Machine-learning estimates, not calculations

[ML-r²SCAN+rVV10] RbTbSe₂(101̄4) [R3̄m]/ScAlN₂(010) [Pmc2₁] [wurtzite (10-10)] interface: work of separation per unit area = 0.88 J/m^2